ZnPd(CN)$_{4}$ in P4$_{2}$/mcm was studied in ML-hybrid DFT (HSE06), where its ion-clamped dielectric constant equals 2.5.

Within ML-r²SCAN+rVV10, a-Si$_{57}$As$_{43}$ (remark: a learned potential made the glass) is found to have a mass density ρ$_{m}$ of 3.7 g/cc.